Er2SrSe4 (Pnma) | ML-r2SCAN+rVV10 | upper limit of the phonon spectrum: 228 cm^-1
TaLaSr2N4 (Pmn2_1) | ML-r2SCAN | upper limit of the phonon spectrum: 779 cm^-1